{"formula": "Ca7ZnGe16S40", "sg": "No. 1", "xc": "ML-HSE06", "ΔE_f [eV atom⁻¹]": -0.79}
{"formula": "BaSr3Pb4O12 (barium strontium lead oxide)", "sg": "No. 25", "xc": "ML-r2SCAN+U", "ΔE_f [eV atom⁻¹]": -1.99}
{"formula": "Ca4SnAs4", "sg": "P-421c", "xc": "ML-HSE06+D3", "ΔE_f [eV atom⁻¹]": -1.08}
{"formula": "PdAg2Au9 intermetallic", "sg": "No. 123", "xc": "ML-r²SCAN", "ΔE_f [eV atom⁻¹]": -0.05}